Machine-learning estimates, not calculations

orthorhombic PdSi(011) grown on rutile IrO2(101) | ML-r2SCAN+rVV10 | work of separation 2.8 J/m²